InGaSb2 channel with an a-Al0.6Sc0.4O1.5 dielectric
functional: ML-r2SCAN with hybrid band edges
remark: a learned potential made the glass; this method failed a lab check
electron injection barrier: 3.1 eV

P63/mmc BN(0001) on Cmc21 SrBi2Ta2O9(100)
functional: ML-r2SCAN+rVV10 with HSE06 band edges
valence band offset ΔE_v (positive if lower in SrBi2Ta2O9): 1.8 eV

scandium tungstate (Pba2, no. 32), Co_O
functional: ML-r2SCAN with HSE06 band edges
remark: further charges may be stable
transition level ε(0/-1) measured from the VBM: 4.5 eV

RaMnO3 (R-3m, no. 166), (10-11) face, from the bulk band edges
functional: ML-DFT-HSE06
ionization potential: 5.0 eV

Ca2Sc2O5 (P-3m1, no. 164)
functional: ML-r2SCAN+rVV10
predicted band gap: 3.9 eV

Cd3Hf/a-HfSiO4, with 4.5 O/nm² at the interface
functional: ML-DFT-r2SCAN
remark: a learned potential made the glass; this method failed a lab check
effective metal work function: 4.3 eV

CuGa2 in contact with AlGaAs2(001)
functional: ML-DFT-r2SCAN
interfacial energy per unit area (γ_int): 0.7 J/m2

Y6Au2Se (P21/c, no. 14)
functional: ML-DFT-PBEsol
electrical resistivity at 300 K: 222 micro-ohm cm

Pt3Pd on amorphous ZrO2
functional: ML-DFT-r2SCAN
remark: a learned potential made the glass
unrelaxed work of separation: 1.4 J/m2

HfH6WC9O7 (R3m, no. 160)
functional: ML-r2SCAN+rVV10
E_form: -0.8 eV atom⁻¹

amorphous In0.6Ga0.15W0.13Sn0.12O1.755
functional: ML-DFT-r2SCAN
remark: a learned potential made the glass
low-frequency dielectric constant: 16

ordered Hg0.25Cd0.75Te (Pmn21, no. 31), V_Te, in the growth that favours it most
functional: ML-r2SCAN+rVV10 with HSE06 band edges
remark: further charges may be stable
defect formation energy at mid-gap: 1.7 eV

BaSn0.25Ti0.75O3/NaSbO3 on SrHf0.75Sn0.25O3(001)
functional: an ML model of a dielectric-dependent hybrid + SOC
remark: this method failed a lab check
valence band offset ΔE_v (positive if lower in NaSbO3): 0.4 eV

Ti12Al5Fe8Si35 (C2/m, no. 12)
functional: ML-DFT-r2SCAN
plasma frequency: 1.5 eV

magnesium metavanadate (C2/m, no. 12), vacancy-mediated Mg self-diffusion, ion charge: 2, path: the easiest
functional: ML-r2SCAN on a learned potential's paths
migration energy: 1.0 eV

LiIn3Ta2O6 (P-42m, no. 111)
functional: ML-r2SCAN+rVV10
G-modulus: 33 GPa